Machine-learning estimates for materials that may not exist (not calculations).

Crystal, Space group, Theory, Remark, Predicted bandgap energy [eV]
Lu17PdAl6O36, P1, ML-HSE06 hybrid DFT, -, 2.46
MgAl2SnN4, R3, ML-DD-r2SCANH with spin-orbit coupling, -, 4.11
Zr3TiO8, R-3m, ML-HSE06 hybrid DFT, -, 4.33
YBiBr6, P-1, ML-HSE06 hybrid DFT, -, 3.96
ZrCo2H4, Fd-3m, ML-HSE06 hybrid DFT, -, 0.00
MnAcReN4, P21/m, ML-HSE06 hybrid DFT, -, 2.16
TbZrCd2O6, P63, ML-HSE06 hybrid DFT, 4f levels left out, 0.00
HfZrIr2Sb2, P41, ML-HSE06 hybrid DFT, -, 1.52
Li8Ag8Bi7GaCl40, P-1, ML-HSEsol, -, 3.74
TlMnSb, C2221, ML-HSE06 hybrid DFT, -, 0.04
BeCdSi2N4, I-4, ML-DD-RSH-CAM with spin-orbit coupling, -, 4.80
Y4SiTe2S, P2/m, ML-HSE06 hybrid DFT, -, 0.00
Al2MgSi, P4mm, ML-HSE06 hybrid DFT, -, 0.00
Ca3Cd2As6, C2/m, ML-HSE06 hybrid DFT, -, 0.23
NaLi11Mg3Ga2P8, R-3m, ML-DD-r2SCANH with spin-orbit coupling, -, 2.02
FeSbO2F, P1, ML-HSE06 hybrid DFT, -, 2.71